## TiRh2AlC (P4/mmm)
ML-DFT (r2SCAN) results
interband ε2 (0.5 eV): 35.1

## GaAsO4 (P3121)
ML-DFT (r2SCAN) results
highest longitudinal phonon frequency at gamma: 970 cm-1